Surrogate-model predictions

formula & case & method & result \\
\hline
4H-SiC & Au_C substitution next to substitutional Si on the C sublattice & ML-predicted HSE06 & binding energy associated with Au_C(-2) + Si_C(0) → Au_C–Si_C(-2) 0.26 eV \\
polar orthorhombic HfO2 & vanadium hopping between interstitial positions, q = +3 & ML-predicted HSE06 & migration barrier 2.64 eV \\
wurtzite GaN & lanthanum atom occupying a gallium site beside an arsenic atom occupying a nitrogen site & surrogate HSE06 & association energy for As_N(+1) + La_Ga(+1) → As_N–La_Ga(+2) 0.36 eV \\
θ-Al2O3 & Sr substituting for Al and Ti on the Al sublattice on neighbouring sites & ML-predicted HSE06 & binding energy for E_F pinned at the valence band's top -0.12 eV \\